## cementite-type Cr3C(011)/trigonal GeO2(10-11) stack
ML-r2SCAN+rVV10 with HSE06 band edges results
remark: this method failed a lab check
n-SBH: 0.53 eV